Estimated by a model fitted to DFT

formula & symmetry & system & functional & result \\
\hline
HfZrO4 & Pc & Mg on the Hf site next to an extra, interstitial Li atom, an ordered alloy & ML-estimated HSE06 & pair binding energy (Mg_Hf(0) + Li_i(+1) → Mg_Hf–Li_i(+1)) 0.7 eV \\
monoclinic ZrO2 & P21/c & C on O's site next to Lu on Zr's site & surrogate HSE06 & binding energy of the complex formed via C_O(+3) + Lu_Zr(-1) → C_O–Lu_Zr(+2) 0.84 eV \\
α-GaN & - & Ta_Ga substitutional defect with F on the N sublattice as its nearest neighbour & ML-estimated HSE06 & pair binding energy for a Fermi level at mid-gap -1.46 eV \\
monoclinic HfO2 & P21/c & Cr_i interstitial next to a F_i interstitial & surrogate HSE06 & fixed-charge binding energy for Cr_i(0) + F_i(-1) → Cr_i–F_i(-1) 0.33 eV \\
cubic BN & - & nearest-neighbour pair of Mg at a site normally held by B and Ca occupying one B site & estimated HSE06 & association energy for Ca_B(0) + Mg_B(0) → Ca_B–Mg_B(0) 1.4 eV \\
hafnon (HfSiO4) & - & Ga atom occupying a Si site paired with a Ti_Si substitution & surrogate HSE06 & energy gain upon Ga_Si(-1) + Ti_Si(-1) → Ga_Si–Ti_Si(-2) -0.35 eV \\
diamond cubic Si & Fd-3m & vacant Si site immediately neighbouring Cr at an interstitial site & estimated HSE06 & binding energy (positive if they attract) (between neutral defects) 2.87 eV \\
zinc-blende InP & - & substitutional La on the In site as a nearest neighbour of the O-on-P substitution & surrogate HSE06 & binding energy for E_F pinned at mid-gap 0.71 eV \\
corundum (Al2O3) & - & Mo substituting for Al paired with a Sn_Al substitution & estimated HSE06 & binding energy for Mo_Al(0) + Sn_Al(0) → Mo_Al–Sn_Al(0) 0.67 eV \\
quartz-type GeO2 & - & C_Ge-S_O complex & ML-HSE06 & reaction energy gain for C_Ge(0) + S_O(0) → C_Ge–S_O(0) 0.92 eV \\
β-Ga2O3 & - & P-on-Ga substitution immediately neighbouring the W_Ga substitutional defect & ML-HSE06 & binding energy of the complex formed via P_Ga(+1) + W_Ga(0) → P_Ga–W_Ga(+1) 0.37 eV \\
4H-SiC & P63mc & As on C's site next to Mg on Si's site & ML-predicted HSE06 & binding energy at E_F = the conduction band's bottom 1.17 eV \\
germanium & - & magnesium at a germanium site next to tin replacing a germanium atom & ML-HSE06 & binding energy (positive if they attract) (between neutral defects) -0.1 eV \\
rutile SnO2 & - & complex of substitutional Nb on the Sn sublattice and an extra, interstitial Co atom & surrogate HSE06 & binding energy for all-neutral constituents -0.27 eV \\
wurtzite AlN & - & Mn interstitial beside W at an Al site & ML-predicted HSE06 & energy gain upon W_Al(+1) + Mn_i(0) → W_Al–Mn_i(+1) 1.09 eV \\
cubic Y2O3 & Ia-3 & selenium on the oxygen site beside hafnium substituting for yttrium & ML-predicted HSE06 & neutral binding energy 0.59 eV \\